Surrogate-model predictions

estimated hybrid DFT (HSE06) predicts that C on As's site next to S on As's site in cubic BAs [F-43m] has a binding energy Eb (energy cost of separating the pair) for neutral pair from neutral constituents of 2.42 eV.
estimated hybrid DFT (HSE06) predicts that the Na–Sn complex (Na_i–Sn_Si) in HfSiO4 [I41/amd] has a binding energy Eb (energy cost of separating the pair) for Sn_Si^{-2} + Na_i^{+1} ⇌ (Sn_Si-Na_i)^{-1} of 1.47 eV.
ML-hybrid DFT (HSE06) predicts that the P–Ga complex (PO–GaO) in rutile GeO2 [P42/mnm] (remark: shallow levels aren't counted) has a charge-state transition level (0/-1) referenced to the VBM of 3.09 eV.
estimated hybrid DFT (HSE06) predicts that Cd on Hf's site next to In on Hf's site in HfO2 [Pca21] has a binding energy Eb (energy cost of separating the pair) for Fermi level at the conduction band minimum of -0.24 eV.
surrogate hybrid DFT (HSE06) gives the Ga–C complex (GaP–CP) in cubic InP [F-43m] a binding energy Eb (energy cost of separating the pair) for neutral pair from neutral constituents of 1.19 eV.
estimated hybrid DFT (HSE06) gives the C–As complex (CBe–AsO) in wurtzite BeO [P63mc] (remark: shallow levels aren't counted) a charge-state transition level (-4/-5) referenced to the VBM of 9.25 eV.
estimated DFT (r2SCAN) predicts that diffusion of Zn-site Sn via Zn vacancies in wurtzite ZnO (2- charge state) has a migration barrier of 1.3 eV.
ML-hybrid DFT (HSE06) predicts that the O–C complex (O_i–C_Ga) in alpha-GaN has a binding energy Eb (energy cost of separating the pair) for neutral pair from neutral constituents of 2.24 eV.
ML-DFT (r2SCAN) predicts that diffusion of Zn-site Fe via Zn vacancies in zinc-blende ZnTe (neutral charge state) has a migration barrier of 1.38 eV.
surrogate hybrid DFT (HSE06) gives the La–C complex (LaHf–CZr) in ordered Hf0.5Zr0.5O2 [Pc] (alloy with ordered site occupancy) a binding energy Eb (energy cost of separating the pair) for C_Zr^{+1} + La_Hf^{-1} ⇌ (C_Zr-La_Hf)^{0} of 1.09 eV.
ML-hybrid DFT (HSE06) gives Te on O's site next to Y on Zr's site in monoclinic ZrO2 [P21/c] a binding energy Eb (energy cost of separating the pair) for Te_O^{+2} + Y_Zr^{-1} ⇌ (Te_O-Y_Zr)^{+1} of 0.79 eV.
ML-hybrid DFT (HSE06) gives Ti on Al's site next to interstitial Na in alpha-Al2O3 [R-3c] a binding energy Eb (energy cost of separating the pair) for Fermi level at the valence band maximum of -0.34 eV.